| Crystal | Space group | System | Functional | Remark | ΔHf (EF = E_VBM + Eg/2) [eV] |
|---|---|---|---|---|---|
| Rb2Bi2Se3O9F2 | Cm | O-site N, in the growth that favours it most | ML-r2SCAN with HSE06 band edges | further charges may be stable | 3.30 |
| Tl2PdS5 | Pbam | Tl vacancy, in the growth that favours it most | ML-r2SCAN with HSE06 band edges | further charges may be stable | 0.47 |
| tungsten diselenide | R3m | Se-site Cl, in the growth that favours it most | ML-r2SCAN+rVV10 with HSE06 band edges | further charges may be stable | 1.24 |
| ordered Mg0.5Zn0.5Se | P-4m2 | Se-site Sb, in the growth that favours it most | ML-r2SCAN+rVV10 with HSE06 band edges | further charges may be stable | 1.53 |
| scandium(III) sulfide | Fddd | H in an interstitial position, in the growth that favours it most | ML-r2SCAN with HSE06 band edges | further charges may be stable | 0.91 |
| Sr4Y2Hf4O15 | Fd-3m | Pt on Y's site, in the growth that favours it most | ML-r2SCAN with HSE06 band edges | further charges may be stable | 1.53 |
| CaSrRa5Ba5O12 | C2/m | Sr vacancy defect, in the growth that favours it most | ML-r2SCAN with HSE06 band edges | further charges may be stable | 0.37 |
| MoWTeSe3 | P-6m2 | Mo vacancy defect, in the growth that favours it most | ML-r2SCAN+rVV10 with HSE06 band edges | further charges may be stable | 3.11 |
| Cd9Te2S4O3 | I41/a | Cd vacancy, in the growth that favours it most | ML-r2SCAN+rVV10 with HSE06 band edges | further charges may be stable | 2.10 |
| ScCuSe2 | P-3m1 | Sc vacancy defect, in the growth that favours it most | ML-r2SCAN with HSE06 band edges | further charges may be stable | 0.33 |
| Zn7GeS15 | P-421c | S-site Sb, in the growth that favours it most | ML-r2SCAN with HSE06 band edges | further charges may be stable | 2.18 |
| MoW3Hg2Se8 | P-3m1 | Se self-interstitial, in the growth that favours it most | ML-r2SCAN+rVV10 with HSE06 band edges | further charges may be stable | 2.61 |